Estimates from a network trained on simulations for real and hypothetical materials:

Calculations on N in the Al matrix (T = 900 K) with ML-DFT-r2SCAN yield a ΔG_seg at grain boundaries of -0.3 eV.

With ML-DFT-r2SCAN, we obtain for Sr and Lu on each other's sites in Lu1 O6 Rh1 Sr3 in No. 167 (charge: 0) a formation energy of a pair of neighbouring anti-site defects of 1.9 eV.

With ML-DFT-r2SCAN, we obtain for a dilute Rh solute in Ag in No. 225 a heat of solution with respect to the pure elemental solute of 0.8 eV.

With ML-r2SCAN+rVV10, we obtain for Ta(110) on TiAl-terminated Ti3AlC(001) (antiperovskite structure) (remark: this method failed a lab check) a W_sep of 3.6 J m-2.

Calculations on amorphous Si51Al34Sr15 oxide with an ML model of a learned potential yield a ρ of 2.8 g/cm³.

With ML-r2SCAN+rVV10, quasi-harmonic to first order, we obtain for As1 Te2 in No. 4 an average linear CTE at 300 K (r2SCAN) of 17 ppm/°C.

With ML-PBE0, we obtain for Mg6CdMnIn8Al8O32 in P1 an estimated bandgap of 3.0 eV.

Calculations on F and I on each other's sites in F12 H1 I2 Na1 in No. 140 (charge: 0) with ML-DFT-r2SCAN yield a formation energy of a pair of neighbouring anti-site defects of 1.5 eV.